Estimated by a model fitted to DFT

Calculations on a Sc atom occupying a Ga site next to a V_O vacancy in β-Ga2O3 with ML-estimated HSE06 yield a fixed-charge binding energy (q = +2) of -0.09 eV.